Surrogate-model predictions

Fd-3m LaRu2(110) on P-31m Ta2N(10-10); ML-r²SCAN+rVV10; work of separation 4.2 J m⁻²